Estimates from a network trained on simulations (not first-principles results).

[ML-r2SCAN+rVV10] Be2SiTe4 (space group I-42m): estimated band gap E_g = 1.0 eV
[ML-r2SCAN+D4] triclinic Am1 Bi1 Li6 O6 (space group P1, #1): estimated band gap E_g = 0.6 eV
[ML-r²SCAN] monoclinic B1 F16 Fr1 Mg6 (space group C2/m, #12): estimated band gap E_g = 7.3 eV
[ML-r2SCAN+rVV10] rhombohedral Bi4 La1 Rb5 S8 Se2 (space group R-3m, #166): estimated band gap E_g = 1.7 eV
[ML-r2SCAN+U] trigonal Ca1 F6 Ni2 (space group P-31m, #162): estimated band gap E_g = 5.2 eV
[ML-r²SCAN] tetragonal Mn1 Sb5 Y2 Zr8 (space group I422, #97): estimated band gap E_g = 0.0 eV
[ML-r²SCAN] hexagonal B1 Si3 Ta5 (space group P63/mcm, #193): estimated band gap E_g = 0.0 eV
[ML-r²SCAN] monoclinic B4 In3 Np1 O12 (space group P21/m, #11): estimated band gap E_g = 0.8 eV
[ML-r²SCAN] tetragonal Al34 Ba14 La1 Zn24 Zr1 (space group P4/mmm, #123): estimated band gap E_g = 0.0 eV
[ML-r²SCAN] hexagonal Ge1 Lu3 Se2 (space group P63/m, #176): estimated band gap E_g = 0.0 eV
[ML-r2SCAN+rVV10] tetragonal Ca4 O2 Pb2 Sb3 (space group I4/mmm, #139): estimated band gap E_g = 0.0 eV
[ML-r²SCAN] trigonal Li2 Na2 Pu1 S4 (space group P-3m1, #164): estimated band gap E_g = 0.7 eV
[ML-PBEsol] triclinic Au3 Cu7 O6 Y1 (space group P1, #1): estimated band gap E_g = 0.0 eV
[ML-r²SCAN] orthorhombic Co1 Rh5 Y6 (space group Cmmm, #65): estimated band gap E_g = 0.0 eV
[ML-r2SCAN+U] Hg9Al2Ge4F24 (space group P-1): estimated band gap E_g = 0.0 eV
[ML-r²SCAN] monoclinic Nb2 O11 Sr1 V2 (space group Cm, #8): estimated band gap E_g = 2.6 eV
[ML-r²SCAN] hexagonal Au4 Si2 Sn1 (space group P63, #173): estimated band gap E_g = 0.0 eV
[ML-r²SCAN] orthorhombic Al6 Pd1 Rh5 (space group Immm, #71): estimated band gap E_g = 0.0 eV
[ML-r2SCAN+rVV10] trigonal Br18 In7 La1 Pb3 Sr1 (space group P-31c, #163): estimated band gap E_g = 2.7 eV
[ML-r²SCAN] rhombohedral Se4 V3 (space group R-3, #148): estimated band gap E_g = 0.0 eV
[ML-r²SCAN] tetragonal Bi1 Ho5 Rh2 (space group I4/mcm, #140) (remark: 4f levels left out): estimated band gap E_g = 0.0 eV
[ML-r²SCAN] trigonal Pt4 Se4 Te1 (space group P-3m1, #164): estimated band gap E_g = 0.0 eV
[ML-r²SCAN] tetragonal Mn5 Sm28 Y15 (space group I4122, #98) (remark: 4f levels left out): estimated band gap E_g = 0.0 eV
[ML-r²SCAN] rhombohedral Mn1 Nb1 Ti2 (space group R3m, #160): estimated band gap E_g = 0.0 eV